Machine-learning estimates, not calculations

P63/m Nb3Se4(10-10) on Pm-3m HoRh(100); ML-estimated r²SCAN+rVV10; ideal work of separation (W$_{sep}$): 2.4 J/m^2
film of Nb(110) on Dy(10$\bar{1}$1); ML-estimated r²SCAN+rVV10; ideal work of separation (W$_{sep}$): 3 J/m^2
Fm-3m TiN(100) on Fm-3m Ir(111); ML-estimated r²SCAN+rVV10; ideal work of separation (W$_{sep}$): 2.9 J/m^2
film of hexagonal Co(0001) on WN(10$\bar{1}$2); ML-estimated r²SCAN+rVV10; ideal work of separation (W$_{sep}$): 4.3 J/m^2
film of CdCl$_{2}$(0001) on SrGeTeO$_{6}$(0001); ML-estimated r²SCAN+rVV10; ideal work of separation (W$_{sep}$): 0.3 J/m^2
film of FeRh(100) on YGa$_{2}$(11$\bar{2}$0); ML-estimated r²SCAN+rVV10; ideal work of separation (W$_{sep}$): 3.2 J/m^2
Pm-3m LuMg(100) on Fd-3m Fe3O4(100); ML-estimated r²SCAN+rVV10; ideal work of separation (W$_{sep}$): 3.4 J/m^2
film of Zr$_{3}$Ge(100) on NbPd$_{3}$(001); ML-estimated r²SCAN+rVV10; ideal work of separation (W$_{sep}$): 4 J/m^2